Within ML-r2SCAN+rVV10, the (11-1) surface plane of triclinic C12H14I6N2 [P-1, no. 2] (from the bulk band edges) is found to have an E_vac − E_VBM of 5.6 eV.
Within ML-HSE06 hybrid DFT, the (001) surface plane of tetragonal NaSrN [P42/mmc, no. 131] (from the bulk band edges) is found to have an E_vac − E_VBM of 2.1 eV.
Within ML-HSE06 hybrid DFT, the (010) surface plane of monoclinic BaLuMnTaO6 [Pc, no. 7] (from the bulk band edges) is found to have an E_vac − E_VBM of 5.7 eV.
The (101) surface plane of orthorhombic Cs2CdSe2 [Ibam, no. 72] (from the bulk band edges) was studied in ML-HSE06 hybrid DFT, where its E_vac − E_VBM equals 4.4 eV.
Within ML-HSE06 hybrid DFT, the (010) surface of ScAu3N4 [Cm] (from the bulk band edges) is found to have an E_vac − E_VBM of 5.5 eV.
The (01-13) surface plane of trigonal NaAcRuH6 [P3m1, no. 156] (from the bulk band edges) was studied in ML-HSE06 hybrid DFT, where its E_vac − E_VBM equals 4.9 eV.
Within ML-r2SCAN+rVV10, the (010) surface plane of orthorhombic Zn2Cd8Ge2Te13 [Fdd2, no. 43] (from the bulk band edges) is found to have an E_vac − E_VBM of 5.1 eV.
Within ML-r2SCAN+rVV10, the (11-1) surface plane of monoclinic Ba3Ge2Te4 [C2/c, no. 15] (from the bulk band edges) is found to have an E_vac − E_VBM of 4.2 eV.